Estimates for ideal, clean interfaces

Pt3Si(10-1) [C2/m] on Ga2AsP(112) [P-4m2] [zincblende (110)] by ML-r2SCAN+rVV10 (remark: this method failed a lab check: work of separation) => work of separation 1.93 J/m²
TmIn3(111) [Pm-3m] on PbSb2O6(11-20) [P-31m] by ML-r2SCAN+rVV10 (remark: this method failed a lab check: work of separation) => work of separation 2.31 J/m²
I41/a SrWO4(001) on R-3c Ga2O3(10-11) by ML-r2SCAN+rVV10 => work of separation 1.04 J/m²
Pt(001) on top of TaN-terminated ε-TaN-type TaN(0001) by ML-r2SCAN+rVV10 (remark: this method has passed no lab check, and failed one on pairs that react) => work of separation 2.69 J/m²
Bi(0001) on InTaO4(−111) (wolframite structure) by ML-r2SCAN+rVV10 (remark: this method failed a lab check: a work of adhesion's change between two substrates) => work of separation 0.43 J/m²
C2/c CaGa4O7(20-1) on Fm-3m K2S(111) by ML-r2SCAN+rVV10 => work of separation 1.39 J/m²
OsSb2(010) [Pnnm] on BiVO4(11-1) [C2/c] by ML-r2SCAN+rVV10 => work of separation 0.4 J/m²
MnPt(101) [P4/mmm] on ScSi(010) [Cmcm] by ML-r2SCAN+rVV10 => work of separation 2.78 J/m²
I-42d SiO2(001) on Pnma P2O5(100) by ML-r2SCAN+rVV10 => work of separation 0.76 J/m²
Gd2BiO2(101) [I4/mmm] on Ti3AlC2(0001) [P63/mmc] by ML-r2SCAN+rVV10 => work of separation 2.99 J/m²
ZrC(100) [Fm-3m] on TaO2(100) [P42/mnm] by ML-r2SCAN+rVV10 => work of separation 1.59 J/m²
MnTe(0001) [P63/mmc] on K2PtS2(011) [Immm] by ML-r2SCAN+rVV10 => work of separation 0.32 J/m²
C2 Ni5Ge3(100) on P42/mnm MnF2(110) by ML-r2SCAN+rVV10 (remark: this method failed a lab check: work of separation) => work of separation 0.95 J/m²
Co(0001) on top of MgTiO3(10−14) by ML-r2SCAN+rVV10 (remark: this method failed a lab check: a work of adhesion's change between two substrates) => work of separation 1.21 J/m²
I41/amd WB(001) on P42/mnm CoGa3(001) by ML-r2SCAN+rVV10 => work of separation 3.45 J/m²
Pd3S(001) [Cmcm] on ScGe(111) [Cmcm] by ML-r2SCAN+rVV10 => work of separation 2.65 J/m²
Ag(111) on top of TaN-terminated tungsten carbide-type TaN(10−11) by ML-r2SCAN+rVV10 (remark: this method has passed no lab check, and failed one on pairs that react) => work of separation 2.07 J/m²
Ta3N5(110) [Cmcm] on BiGaO3(010) [Pcca] by ML-r2SCAN+rVV10 => work of separation 0.79 J/m²
CoGe2(201) [Cmce] on WC(10-11) [P-6m2] by ML-r2SCAN+rVV10 => work of separation 3.59 J/m²
TiIr3(110) [Pm-3m] on Ti2InN(0001) [P63/mmc] by ML-r2SCAN+rVV10 => work of separation 6.18 J/m²
Nb3Te4(10-10) [P63/m] on LiO(11-20) [P63/mmc] by ML-r2SCAN+rVV10 (remark: this method failed a lab check: work of separation) => work of separation 1.99 J/m²
ScGe(111) [Cmcm] on P(010) [Cmce] by ML-r2SCAN+rVV10 (remark: this method failed a lab check: work of separation) => work of separation 0.93 J/m²
Im-3m V(110) on P6/mmm ZrB2(0001) by ML-r2SCAN+rVV10 => work of separation 6.69 J/m²
Pt(110) [Fm-3m] on ScNiBi(110) [F-43m] by ML-r2SCAN+rVV10 (remark: this method failed a lab check: work of separation) => work of separation 3.53 J/m²